# Machine-learning estimates for real and hypothetical materials (not simulated directly)

Calculations on Si in Co at 500 K with ML-r²SCAN yield a ΔG_seg (bulk → GB) of -0.29 eV.
Calculations on crystalline NbTiN2 on a ZrO2 substrate with ML-r²SCAN (remark: a learned potential made the glass) yield a work of adhesion Wad for rigid separation of 2.03 J m-2.